compound, space group, theory, C12 [GPa]
Ru₂ZnSn, I-42m, ML-r2SCAN meta-GGA, 152
Sr₂ZnUO₆, Fm-3m, ML-r2SCAN meta-GGA, 91
Ho₂RhZn₂, C2/m, ML-r2SCAN meta-GGA, 72
IrV2B2, I4/mmm, ML-r2SCAN meta-GGA, 218
Sc₁₂BaAl₃, P4/mmm, ML-r2SCAN meta-GGA, 35
Ni₅ZnCo₄, P4/mmm, ML-r2SCAN meta-GGA, 91
Al₄(Se₂S₆)₃, C2, ML-r2SCAN+rVV10 and r2SCAN, 12
Ca₂CuIr₃P₄, P-4m2, ML-r2SCAN meta-GGA, 98
Sr₆Ca₂TbNi₂Os₄, I4/mmm, ML-r2SCAN meta-GGA, 23
STe₂, P2₁/c, ML-r2SCAN meta-GGA, 10
CaBiScSe₄, P2/m, ML-r2SCAN+rVV10, 25
YSc₄Pd₅, P4/mmm, ML-r2SCAN meta-GGA, 90
Ta₃Ru₃Pt₂, Pmmm, ML-r2SCAN meta-GGA, 227
Ti₂Cu₂Al, P4₂/mnm, ML-r2SCAN meta-GGA, 97
Sc₆NbZn₁₂ReRu₃, P4/nmm, ML-r2SCAN meta-GGA, 94
InGaCo₁₁HO₁₉, P1, ML-r2SCAN meta-GGA, 143
Y2Pd2Si, Immm, ML-r2SCAN meta-GGA, 89
Be3Zn9As2P6S4, P-3m1, ML-r2SCAN+rVV10, 54
Sr₄Sc₄Ga₈Co₂Ag₄Pd, Amm2, ML-r2SCAN meta-GGA, 47
Ti₄N₃, R-3m, ML-r2SCAN meta-GGA, 136
GdSeF, C2/m, ML-r2SCAN+rVV10, 44
Sc₄PdCu₂Ag, R-3m, ML-r2SCAN meta-GGA, 77
Bi₄Ge₃O₁₂, I-43d, ML-r2SCAN meta-GGA, 28
CoRhSn₄, P4/mmm, ML-r2SCAN meta-GGA, 78
Ga₅Te₄S₄, Cmmm, ML-r2SCAN+rVV10, 13
Ca₂RhB, Cm, ML-r2SCAN+rVV10, 29
Sr₂CrHfO₆, I4/m, ML-r2SCAN+U, 112
Ba7Sb3O2, I4/mmm, ML-r2SCAN+rVV10, 26
Ni3FeO8, Cc, ML-r2SCAN+U, 76
Y₄Ti₁₁Si₅Ge₂C, P6₃/mmc, ML-r2SCAN meta-GGA, 71
Eu₄In₃Ga₃Rh₂, P-62m, ML-r2SCAN meta-GGA, 46
MoPd₁₀, C2/m, ML-r2SCAN meta-GGA, 166